Estimates, from a fitted model

# ML-estimated bulk modulus [GPa]
AlCo3 is 170
Os0.1Ru0.9 is 330
FeLi2SiO5 is 100
FeHoTeO6 is 160
monoclinic NaAg3Rh2S6 (space group C2/m, #12) is 68
ZnSrB2O5 is 67
Mg2B18Pt6Rh3 is 230
Au0.24Pd0.76Te2 is 63
V3Yb3TeO15 is 120
H7N2I is 11
Sc0.02Ti1.98FeNi is 160
CaSi2Se0.25O4.75 is 120
MnGeIr is 150
Cu4SnDy is 100
hexagonal C3N (space group P-6m2, #187) is 43
Li3Al0.96Ga0.04H6 is 32
KHfMoF8 is 47
W3Pd2N is 350
Al2Mo3O is 220
monoclinic MoPb2O4 (space group P21/c, #14) is 38
SrNi2Al is 58
PdNaKO2 is 65
Be3Al1.98Cr0.02Ti6O18 is 180
CuI2 is 18